SiRh$_{2}$O$_{6}$ (space group Cm), absolute temperature 300 K by ML-r2SCAN meta-GGA -> isotopically pure lattice thermal conductivity 25.9 W/m·K
KSrAs (space group P4/nmm), vacant K site by ML-HSE06 hybrid DFT (remark: further charges may be stable) -> donor level (0/+) above E$_{v}$ 0.16 eV
Na$_{2}$AgAs (space group Cmcm) by ML-r2SCAN and r2SCAN+rVV10 -> high-frequency relative permittivity 9.6
Mo2Zn (space group I4/mmm), Mo and Zn on each other's sites, charge: 0 by ML-r2SCAN meta-GGA -> energy required to interchange two atoms on nearby lattice sites 1.55 eV
Bi (bismuth) (space group C2/m), dilute Sb dopant by ML-r2SCAN+rVV10 -> impurity solution energy relative to its pure element 0.09 eV
Mg$_{2}$HfZrO$_{6}$ (space group Fm-3m) by ML-r2SCAN, quasi-harmonic to first order -> direction-averaged linear expansion coefficient α$_{L}$(300 K) computed with the r2SCAN functional 7.7 ppm/K
GaAsO4 (space group C2/m), (001) surface by ML-r2SCAN meta-GGA -> energy of adsorption of H$_{2}$O (r²SCAN meta-GGA) -1.00 eV
AcLaAsN3 (space group R-3m) by ML-r2SCAN+rVV10 -> estimated band-gap energy 1.21 eV
P-1 Ca2V2O7(101) on Fd-3m Si(100) by ML-r2SCAN+rVV10 with HSE06 band edges -> band offset VBM(Ca$_{2}$V$_{2}$O$_{7}$) − VBM(Si) -3.52 eV
SrZr$_{2}$N$_{2}$S$_{2}$ (space group P-62m), (11-22)-oriented surface by ML-r2SCAN meta-GGA -> ionisation energy 4.64 eV
Ba$_{3}$Ga$_{18}$Pd$_{4}$Rh$_{5}$ (space group P4/mmm), (001)-oriented surface by ML-r2SCAN meta-GGA -> work function φ 1.75 eV
Cu$_{2}$MoBe (space group Fm-3m) by ML-r2SCAN, quasi-harmonic to first order -> direction-averaged linear expansion coefficient α$_{L}$(300 K) computed with the r2SCAN functional 11.0 ppm/K
ScTaO$_{4}$ (scandium tantalate) (space group C2/c), Na interstitial by an ML model of the study of a defect (r2SCAN, against HSE06's band edges, with one trapped carrier's self-interaction removed) (remark: further charges may be stable) -> defect formation enthalpy at mid-gap E$_{F}$ under the growth conditions most favourable to the defect 1.46 eV
SrSnO$_{3}$/K$_{0.5}$Na$_{0.5}$Ta$_{0.5}$Nb$_{0.5}$O$_{3}$ heterostructure, (001) orientation, at the in-plane lattice constant of SrSnO$_{3}$ by an ML model of a dielectric-dependent hybrid + SOC (remark: this method failed a lab check) -> band offset VBM(SrSnO$_{3}$) − VBM(K$_{0.5}$Na$_{0.5}$Ta$_{0.5}$Nb$_{0.5}$O$_{3}$) -0.65 eV
Na$_{4}$SrMgSn$_{2}$O$_{8}$ (space group Pm) by ML-HSE06 hybrid DFT -> estimated band-gap energy 3.88 eV
4H-SiC (0001) contacted by Rh$_{2}$Sb by ML-r2SCAN with HSE06 band edges (remark: this method failed a lab check) -> n-SBH 1.37 eV